Task: estimate the ML-HSE06 result for KCeCoF6 [P42/mcm].
Answer: electronic permittivity 2.2

Q: What does ML-r2SCAN give for C5H8N4OS [P21/c]?
A: The electronic permittivity by r2SCAN is 2.9.

Q: What does ML-HSE06, on the structure from PBE0 give for MnZrO3 [R3c]?
A: The electronic permittivity in HSE06 is 4.4.

Q: What does ML-r2SCANh give for orthorhombic NdYO3 (neodymium yttrium oxide) [Pnma]?
A: The electronic permittivity is 4.0.

Task: estimate the ML-r2SCAN result for tetragonal LiSe2 (lithium selenide) [I-42d].
Answer: electronic permittivity by r2SCAN 6.0

Task: estimate the ML-r2SCAN result for orthorhombic Sr4N2S [Cmcm].
Answer: electronic permittivity 5.9

Task: estimate the ML-r2SCAN result for cubic AgSr4B3N6 [Im-3m].
Answer: electronic permittivity by r2SCAN 4.3

Q: What does ML-r2SCAN give for tetragonal Sr2NiO4F2 [I4mm]?
A: The electronic permittivity by r2SCAN is 4.3.

Q: What does ML-r2SCAN give for triclinic In2Ge2O7 [P-1]?
A: The electronic permittivity by r2SCAN is 3.8.

Q: What does ML-HSE06 give for CsRb5Ca2TcF14 [P21/c]?
A: The electronic permittivity is 2.1.

Q: What does ML-r2SCAN+U and HSE06 give for triclinic V3F8·2H2O [P-1]?
A: The electronic permittivity is 2.7.

Task: estimate the ML-r2SCAN result for orthorhombic RbBH4 [Pnma].
Answer: electronic permittivity by r2SCAN 2.3

Task: estimate the ML-HSE06 result for rhombohedral Fe2Ni3WO9 (iron nickel tungsten oxide) [R3].
Answer: electronic permittivity 5.6

Q: What does ML-r2SCANh give for orthorhombic Tm2S3O12 [Pba2]?
A: The electronic permittivity is 2.5.

Task: estimate the ML-HSE06 result for monoclinic RbV3O8 (rubidium vanadium oxide) [P2_1/m].
Answer: electronic permittivity 3.8

Task: estimate the ML-r2SCANh result for rhombohedral CaSn3Se4 (calcium tin selenide) [R3].
Answer: electronic permittivity 12